ML-estimated modulus of compression of ZrNbCeC is 119 GPa at RT.
AlBrO — ML-estimated highest phonon frequency: 818 wavenumbers
Panel (b): La0.6Gd0.6Sr2.7RuO7.31, room-temperature ML-estimated band-gap energy 1.51 eV.
Short answer: ML-estimated band gap of Li2ZnO2 is 4.97 eV.
props['CuPd2']['ML-estimated lattice contribution to the thermal conductivity'] = '6.7 W/(m K)'
Among its properties, Mg2CoSb has an ML-estimated thermal conductivity of 12.8 W/mK.
Thanks — so CaO2 has an ML-estimated heat of formation of -2.24 eV/atom, right?
Note that the room-temperature ML-estimated thermal conductivity of CaSc2GeSe6 is 1.84 W/(m K).